{"compound": "monoclinic Li22Cu4O13", "space_group": "C2/m, no. 12", "system": "(31-1) facet", "method": "ML-r²SCAN", "E_vac − E_VBM [eV]": 2.86}
{"compound": "monoclinic KRbHgSe2", "space_group": "Pc, no. 7", "system": "(001) facet", "method": "ML-r²SCAN+rVV10", "E_vac − E_VBM [eV]": 3.89}
{"compound": "monoclinic KLiCu2Te2", "space_group": "C2/m, no. 12", "system": "(001) facet", "method": "ML-r²SCAN+rVV10", "E_vac − E_VBM [eV]": 2.16}
{"compound": "orthorhombic BaCaTi2O6", "space_group": "Amm2, no. 38", "system": "(100) facet", "method": "ML-r²SCAN", "E_vac − E_VBM [eV]": 4.64}
{"compound": "rhombohedral Ag3AuSe2", "space_group": "R32, no. 155", "system": "(01-12) facet", "method": "ML-r²SCAN", "E_vac − E_VBM [eV]": 5.52}
{"compound": "hexagonal Al3O3N", "space_group": "P63/m, no. 176", "system": "(21-31) facet", "method": "ML-r²SCAN", "E_vac − E_VBM [eV]": 5.46}
{"compound": "Ba2V2O7", "space_group": "C2/m", "system": "(110) surface", "method": "ML-r²SCAN", "E_vac − E_VBM [eV]": 5.95}
{"compound": "AgMgInSe3", "space_group": "C2221", "system": "(310) surface", "method": "ML-r²SCAN+rVV10", "E_vac − E_VBM [eV]": 5.91}
{"compound": "orthorhombic Cs2Bi2ZnSe5", "space_group": "Pnma, no. 62", "system": "(210) facet", "method": "ML-r²SCAN+rVV10", "E_vac − E_VBM [eV]": 4.76}
{"compound": "monoclinic Ba6Dy2Ga4O15", "space_group": "P2/c, no. 13", "system": "(10-1) facet", "method": "ML-r²SCAN", "remark": "4f levels left out", "E_vac − E_VBM [eV]": 4.32}
{"compound": "cubic KCa4B3P6", "space_group": "Im-3m, no. 229", "system": "(100) facet", "method": "ML-r²SCAN", "E_vac − E_VBM [eV]": 3.17}
{"compound": "rhombohedral BaZn(CO3)2", "space_group": "R-3, no. 148", "system": "(4-3-11) facet", "method": "ML-r²SCAN", "E_vac − E_VBM [eV]": 6.06}
{"compound": "monoclinic Y2GeO5", "space_group": "C2/c, no. 15", "system": "(11-2) facet", "method": "ML-r²SCAN", "E_vac − E_VBM [eV]": 6.78}
{"compound": "orthorhombic CaGaSiAs3", "space_group": "C2221, no. 20", "system": "(310) facet", "method": "ML-r²SCAN", "E_vac − E_VBM [eV]": 4.76}
{"compound": "LuTaO4", "space_group": "P2/c", "system": "(11-1) surface", "method": "ML-r²SCAN+U", "E_vac − E_VBM [eV]": 7.43}
{"compound": "CuSeO3", "space_group": "P-1", "system": "(010) surface", "method": "ML-r²SCAN", "E_vac − E_VBM [eV]": 6.36}
{"compound": "MgHfSb2O8", "space_group": "Immm", "system": "(101) surface", "method": "ML-r²SCAN", "E_vac − E_VBM [eV]": 7.38}
{"compound": "RbIn2PSe2", "space_group": "P-4m2", "system": "(001) surface", "method": "ML-r²SCAN+rVV10", "E_vac − E_VBM [eV]": 2.32}
{"compound": "rhombohedral Mg4SiC3", "space_group": "R-3m, no. 166", "system": "(01-12) facet", "method": "ML-r²SCAN", "E_vac − E_VBM [eV]": 3.35}
{"compound": "orthorhombic Cs4Co3Cl10", "space_group": "Cmce, no. 64", "system": "(010) facet", "method": "ML-r²SCAN", "E_vac − E_VBM [eV]": 5.24}
{"compound": "tetragonal Sc2Al4ZnSe10", "space_group": "P4/mmm, no. 123", "system": "(113) facet", "method": "ML-r²SCAN+rVV10", "E_vac − E_VBM [eV]": 5.86}
{"compound": "orthorhombic TiSnS4", "space_group": "Pmn21, no. 31", "system": "(010) facet", "method": "ML-r²SCAN", "E_vac − E_VBM [eV]": 6.48}
{"compound": "La6Bi2O11", "space_group": "P63/mmc", "system": "(0001) surface", "method": "ML-r²SCAN", "E_vac − E_VBM [eV]": 3.74}
{"compound": "monoclinic PaON", "space_group": "C2/m, no. 12", "system": "(11-1) facet", "method": "ML-r²SCAN", "E_vac − E_VBM [eV]": 5.38}
{"compound": "SnSi31O64", "space_group": "C2", "system": "(001) surface", "method": "ML-r²SCAN", "E_vac − E_VBM [eV]": 7.43}
{"compound": "SrMo3O10", "space_group": "P21/c", "system": "(30-4) surface", "method": "ML-r²SCAN", "E_vac − E_VBM [eV]": 7.68}
{"compound": "NaGe2N3", "space_group": "Cmc21", "system": "(110) surface", "method": "ML-r²SCAN+rVV10", "E_vac − E_VBM [eV]": 4.95}
{"compound": "monoclinic ordered CsTe0.5S1.5", "space_group": "P21/c, no. 14", "system": "(100) facet", "method": "ML-r²SCAN+rVV10", "E_vac − E_VBM [eV]": 4.76}
{"compound": "tetragonal Rb2Li2Zn3S5", "space_group": "I-4, no. 82", "system": "(001) facet", "method": "ML-r²SCAN", "E_vac − E_VBM [eV]": 2.80}
{"compound": "orthorhombic SeGeTe", "space_group": "Pnma, no. 62", "system": "(100) facet", "method": "ML-r²SCAN+rVV10", "E_vac − E_VBM [eV]": 5.17}
{"compound": "monoclinic Hg2Sb2O5", "space_group": "P21/m, no. 11", "system": "(100) facet", "method": "ML-r²SCAN", "E_vac − E_VBM [eV]": 5.76}
{"compound": "trigonal Fr3K(SeO3)2", "space_group": "P-3m1, no. 164", "system": "(0001) facet", "method": "ML-r²SCAN+rVV10", "E_vac − E_VBM [eV]": 4.08}